Surrogate-model predictions

## InP (100) covered by ScNiSb (100)
ML-predicted r²SCAN+rVV10 results
work of separation (WoS): 2.2 J m-2

## Pt₂Si (101) covered by NdCd (111)
ML-predicted r²SCAN+rVV10 results
work of separation (WoS): 3.1 J m-2

## LaYO₃ (110) covered by AlTi₄N₃ (0001)
ML-predicted r²SCAN+rVV10 results
remark: this method failed a lab check: work of separation
work of separation (WoS): 2.4 J m-2

## Zr₉S₂ (101) covered by tetragonal MoO₂ (101)
ML-predicted r²SCAN+rVV10 results
work of separation (WoS): 3.7 J m-2

## Fd-3m YPt2(110) on P63/mmc Tm(0001)
ML-predicted r²SCAN+rVV10 results
work of separation (WoS): 3.8 J m-2

## Pd₂B (101) covered by NiAs (101̄1)
ML-predicted r²SCAN+rVV10 results
work of separation (WoS): 2.7 J m-2

## V(110) on SrSnO3(001) (orthorhombic perovskite structure)
ML-predicted r²SCAN+rVV10 results
remark: this method failed a lab check: a work of adhesion's change between two substrates
interfacial cleavage energy: 4.5 J m-2

## Pm-3m YPd3(111) on I-42m Cu2CdGeSe4(103)
ML-predicted r²SCAN+rVV10 results
remark: this method failed a lab check: work of separation
work of separation (WoS): 1.7 J m-2